These calculated values have been blurred a little, so none is exact.

Estimated segregation energy per defect for a Σ11(332) grain boundary in Ir with Cl for its roomy atom and Cl for its tight atom (approximate r2SCAN (VASP, on a learned potential's structure, cutoff ev: 450, mesh ang: 32)): about -2.66 eV.
For the segregation energy per defect of a Σ9(114) grain boundary in Mo (structure 2) with S at interstitial site 2, approximate r2SCAN (Ansatz, relaxing) yields -2.7 eV.
We report the approximate r2SCAN (Ansatz, on a learned potential's structure, mesh ang: 24, spin orbit: True) segregation energy per defect for a Σ11(113) iridium grain boundary containing an interstitial hydrogen impurity at site 1 as -0.54 eV.
The table lists the approximate r2SCAN (Ansatz, mesh ang: 32) segregation energy per defect for Co Σ5(100) twist GB + F_i (site 3) + C_Co (loose site) + B_Co (tight site) as -1.31 eV.
We consider the second variant of the (101̄4) grain boundary in ruthenium with oxygen occupying interstice 2, for which the approximate LDA (VASP, on a learned potential's structure, grain ang: 14, relaxed ang: 3) segregation energy per defect is -2.33 eV.
For the segregation energy per defect for the Cu Σ3(111) GB with O substituting for Cu at the tight site in a 7× supercell, the approximate r2SCAN (Ansatz, on a learned potential's structure, grain ang: 15, mesh ang: 50, relaxed ang: 10) value is about -0.01 eV.
For reference, the approximate HSE06 (Ansatz, on a learned potential's structure, coarse mesh) segregation energy per defect for the Rh Σ19(331) GB with N_i at site 1 is -1.32 eV.
Here the segregation energy per defect for a Σ27(552) grain boundary in Mo with substitutional S at the tight site is given by approximate DFT (r2SCAN) as about -2.6 eV.
Our approximate DFT (r2SCAN) estimate of the segregation energy per defect for a Σ11(113) grain boundary in Ir with H in hole 1 is about -0.5 eV.
The segregation energy per defect that approximate LDA (Quantum ESPRESSO, on a learned potential's structure) assigns to a Σ9(114) grain boundary in Cu with S for its roomy atom is -0.6 eV.
Approximate DFT (r2SCAN) predicts the segregation energy per defect for the Ru (101̄1) GB (2× cell) with V_Ru (loose site) + V_Ru (tight site) to be about -0.07 eV.
Approximate DFT (r2SCAN) puts the segregation energy per defect for Ru (202̄1) GB with O_i (site 1) + C_i (site 3) + O_Ru (loose site) at about -1.10 eV.
For the segregation energy per defect of a (112̄3) GB in Ru (configuration 2) with the Ru atom at the expanded site removed, approximate r2SCAN (VASP, on a learned potential's structure, coarse mesh) yields -0.70 eV.
Method: approximate r2SCAN (Ansatz, on a learned potential's structure, coarse mesh); property: segregation energy per defect; structure: the (134) Σ13 coincidence-site-lattice boundary of tungsten with an interstitial hydrogen atom in hole 2; value: about -1.11 eV.
Note that the approximate DFT (r2SCAN) segregation energy per defect for a Σ = 11 (113) CSL boundary in iridium with one O atom in each of voids 1 and 2 is -2.24 eV.
For a Σ11(113) GB in Ir with two H interstitials (sites 1 and 2) and substitutional P at the compressed site, the segregation energy per defect at the approximate r2SCAN (VASP, on a learned potential's structure, mesh ang: 32) level of theory is about -0.61 eV.
